* Na(110) on ZnGa2O4(001) (spinel structure): ML-r²SCAN+rVV10 with HSE06 band edges electron barrier 0.10 eV
* hexagonal BeO (P6$_3$mc), substitutional Fe on the Be site: ML-DD-RSH-CAM (remark: further charges may be stable) transition level above valence band (+1/0) 4.77 eV